Surrogate-model predictions for materials that may not exist (not first-principles results)

Formula; Space group; Theory; Ordinary-ray index of refraction at a wavelength of 589 nm
Sr6Ti3ZnGe4TeO24; P4/mmm; ML-r²SCAN shifted to the HSE06 gap; 2.12